Surrogate-model predictions

Q: What does ML-predicted r2SCAN give for Ga(i) carrying total charge +3 in zinc-blende ZnSe?
A: The diffusion barrier is 1.2 eV.

Task: estimate the ML-estimated r2SCAN result for vacancy-assisted Sb on Ge sites (with V_Ge) carrying total charge -1 in Ge (diamond-cubic).
Answer: hopping barrier for long-range diffusion 0.97 eV